Output of a DFT surrogate for known or invented materials (not simulated directly)

With ML-r2SCAN shifted to the HSE06 gap, we obtain for Na2S4SnTl2 [#72] a direct absorption coefficient at 589 nm of 0.0 per μm.
With ML-r2SCAN shifted to the HSE06 gap, we obtain for In3KS5 [#55] a direct absorption coefficient at 589 nm of 0.0 per μm.
With ML-r2SCAN+rVV10 shifted to the HSE06 gap, we obtain for C10H16CdLi2O4Te4 [#2] a direct absorption coefficient at 589 nm of 0.0 per μm.
Calculations on Ca3GeTe4 [#65] with ML-r2SCAN+rVV10 shifted to the HSE06 gap yield a direct absorption coefficient at 589 nm of 0.0 per μm.
Calculations on MgO6P2 [#9] with ML-r2SCAN shifted to the HSE06 gap yield a direct absorption coefficient at 589 nm of 0.0 per μm.
With ML-r2SCAN+U shifted to the HSE06 gap, we obtain for Ca3NiO4 [C2/m] a direct absorption coefficient at 589 nm of 0.0 per μm.
Calculations on F21H24N6RhZn6 [#148] with ML-r2SCAN+rVV10 shifted to the HSE06 gap yield a direct absorption coefficient at 589 nm of 0.0 per μm.
With ML-r2SCAN+rVV10 shifted to the HSE06 gap, we obtain for C12H10Li2O6 [#15] a direct absorption coefficient at 589 nm of 0.0 per μm.